This document contains no calculations or measurements, only machine-learned estimates of what each named method would give. Some random noise has been added.

ML-estimated r2SCAN relaxed adhesion energy (work per area to split the interface, minimized over which surface keeps the impurity) for the Fe(110)/BaO-ended cubic perovskite-type BaTiO3(001) boundary decorated with 11.6 atoms/nm² of C (remark: not checked against measurements): about 0.5 J/m².
[ML-estimated r2SCAN] The work of separation for the TiAl(101)-on-rock salt-type LiCl(110) interface carrying 12.8 atoms/nm² of Al (remark: not checked against measurements) is 0.1 J/m².
Property: relaxed work of adhesion; system: the interface between Rh(111) and α-cristobalite-type SiO2(111) containing 0.65 ML of N (remark: this method failed a lab check: a work of adhesion's change between two substrates); ML-estimated r2SCAN+rVV10 value: 0.8 J/m2.
This section concerns substitutional Sn on the Si site at the Gd/SiGe(110) interface (remark: an idealized interface), whose interface segregation energy in ML-estimated r2SCAN is about -1.01 eV.
Note that the ML-estimated HSE06 pair dissociation energy (energy needed to split the neutral pair into isolated neutral defects) for the first-neighbour pair formed by Te occupying one Ge site and a vacant lattice site in Ge is 2.2 eV.
This section concerns Au at an interstitial site located at the Si(001)/PtGe2 boundary (remark: an idealized interface), whose segregation energy (best interface site versus semiconductor bulk, negative values favour pile-up) in ML-estimated r2SCAN is -2.1 eV.
For the best-site segregation energy for a single Al interstitial in the interfacial region of CoSi2/SiGe(110) (remark: an idealized interface), the ML-estimated r2SCAN value is -2.5 eV.
In the ML-estimated r2SCAN description of the Na_i defect at the interface between amorphous SiO2 and Ge(001) (remark: an idealized interface; a learned potential made the glass), the interfacial dopant segregation energy is -3.40 eV.
Going by ML-estimated HSE06, the neutral-interstitial binding energy for one Ag atom in an interstitial position attached to a monovacancy with one Zn substituted in its first shell in germanium should be about 3.34 eV.
The entry for the O_i defect sitting between the amorphous Al2Hf2O7 film and the Si(001) surface (remark: an idealized interface; a learned potential made the glass) records the ML-estimated r2SCAN segregation energy (dopant energy at the best interface site minus that inside the semiconductor) as -1.3 eV.
In this work, the work of adhesion (energy per area to part the interface into relaxed surfaces, leaving the impurity where the energy is lower) for the Rh(001)-on-O-ended delafossite-type PdCoO2(0001) interface carrying 1/3 ML of Zr (remark: not checked against measurements) at the ML-estimated r2SCAN level is about 3.8 J/m².
The ML-estimated r2SCAN number for the work of separation of an interface holding 1/2 ML of S between Ga(010) and bixbyite-type Y2O3(110) (remark: not checked against measurements) is about 1.2 J/m2.
Our ML-estimated HSE06 estimate of the binding energy (drop in energy from two distant neutral defects to one neutral pair) for Te on the N sublattice as a nearest neighbour of an extra Hf atom between lattice sites in wurtzite AlN is -0.7 eV.
System: a defect pair in silicon with substitutional In on the Si site next to Sr on a host lattice site; functional: ML-estimated HSE06; pair stabilization energy (energy saved by combining two neutral defects into a neutral complex): 1.1 eV.
Evaluating the relaxed film-substrate work of separation for Ni(001) bonded to TiN(001) (rock salt structure) with 3.7 C atoms per square nanometre in between (remark: this method has passed no lab check, and failed one on pairs that react) with ML-estimated r2SCAN+rVV10 gives about 1.80 J/m2.
Result for In(101) in contact with rock salt-type VC(110) across an interface containing B at 2.8 atoms per nm² (remark: this method has passed no lab check, and failed one on pairs that react), ML-estimated r2SCAN+rVV10 level, relaxed separation energy per unit area: about 1.6 J/m2.
Based on ML-estimated HSE06, the binding energy (drop in energy from two distant neutral defects to one neutral pair) for the nearest-neighbour pair of one B atom in an interstitial position and one F atom in place of a host As atom in zinc-blende AlAs is estimated at about 3.72 eV.
According to ML-estimated r2SCAN, the work of separation after relaxation for a film of Na(110) on Si-ended CoSi(111) (FeSi structure) with C impurities at 1.3e15 cm⁻² at the interface (remark: not checked against measurements) equals about 1.7 J/m2.
